compound & symmetry & functional & ΔE_f [eV per atom] \\
\hline
Cs2KCu2Br6 & C2/m, #12 & ML-HSE06+D3 & -1.2 \\
NaLiO & P63/mmc & ML-r²SCAN+rVV10 & -1.7 \\